# Values estimated by a neural network for known or invented materials (not simulated directly)

| Compound | Symmetry | Theory | Remark | Result |
|---|---|---|---|---|
| LuNbO$_{20}$Pb$_{15}$Si | P$\bar{1}$, No. 2 | ML-r2SCAN and r2SCAN+rVV10 | - | largest ω$_{LO}$ among the polar modes 873 cm-1 |
| Immm Li$_{2}$PdO$_{2}$(011) contacted by P6/mmm TiB$_{2}$(10$\bar{1}$2) | - | ML-r2SCAN+rVV10 with HSE06 band edges | this method failed a lab check | Schottky barrier to the valence band 2.27 eV |